crystal  theory  remark  work of separation W_sep [J/m2]
interface between Ir (111) and Mo2N (001) (anti-anatase structure)  ML-r2SCAN+rVV10  this method failed a lab check  4.25
interface between TiN (001) and NaTaO3 (010) (orthorhombic perovskite structure)  ML-r2SCAN+rVV10  this method failed a lab check  0.69
interface between Pb (001) and TiO2 (110) (brookite structure)  ML-r2SCAN+rVV10  this method failed a lab check  0.50
interface between CuAu (101) and NaTaO3 (120) (orthorhombic perovskite structure)  ML-r2SCAN+rVV10  this method failed a lab check  0.59